Machine-learning estimates, not calculations

ML-predicted r2SCAN+rVV10 run on Al(111) deposited on CsF(100) (remark: this method failed a lab check: work of separation) finished: ideal work of separation = 0.25 J/m2
ML-predicted r2SCAN+rVV10 run on YNi2(110) deposited on Ge(111) (remark: this method failed a lab check: work of separation) finished: ideal work of separation = 3.09 J/m2
ML-predicted r2SCAN+rVV10 run on RuB2(110) deposited on NaInSe2(10-14) (remark: this method failed a lab check: work of separation) finished: ideal work of separation = 1.07 J/m2
ML-predicted r2SCAN+rVV10 run on Be(0001) deposited on InTaO4(−111) (remark: this method failed a lab check: a work of adhesion's change between two substrates) finished: ideal work of separation = 1.51 J/m2